Task: estimate the ML-DFT (r2SCAN) result for YTaNb₂O₆ (space group Cmcm).
Answer: total magnetic moment per atom 0.000 μ_B/atom